Values estimated by a neural network for materials that may not exist

ML-r²SCAN+rVV10 with HSE06 band edges run on tetragonal MgF2(100)/cubic SrSe(100) interface finished: hole barrier from the film into the substrate = -5.70 eV
ML-r²SCAN+rVV10 with HSE06 band edges run on SiO2(110) (I-42d)/orthorhombic MoO3(100) interface finished: hole barrier from the film into the substrate = -0.02 eV
ML-r²SCAN+rVV10 with HSE06 band edges run on Fd-3m C(110) on I4/mmm Bi2O2Se(112) finished: hole barrier from the film into the substrate = -0.53 eV
ML-r²SCAN+rVV10 with HSE06 band edges run on orthorhombic CaNb2O4(100)/tetragonal SnO(001) interface finished: hole barrier from the film into the substrate = 0.12 eV
ML-r²SCAN+rVV10 with HSE06 band edges run on R-3c TeO3(01-12) on Immm Rb2PtS2(001) finished: hole barrier from the film into the substrate = -2.36 eV
ML-r²SCAN+rVV10 with HSE06 band edges run on orthorhombic MgGeN2(010)/cubic GaAs(110) interface finished: hole barrier from the film into the substrate = -1.95 eV
ML-r²SCAN+rVV10 with HSE06 band edges run on R-3m SrCN2(01-12) on P21/c Ba3P14(010), fit 3 finished: hole barrier from the film into the substrate = -0.44 eV
ML-r²SCAN+rVV10 with HSE06 band edges run on I4/mcm BaTe2(112) on C2/c Nb2O5(100) finished: hole barrier from the film into the substrate = 3.86 eV